Output of a DFT surrogate for possibly hypothetical materials (not simulated directly)

Calculations on Ba3CaSnWO9 in P63mc with ML-DFT-HSE06 yield an electronic permittivity of 3.80.